Estimated by a model fitted to DFT

Ga2O3 in C2/m, W atom at an interstitial site carrying total charge +3, β-phase / surrogate r2SCAN / migration barrier 1.39 eV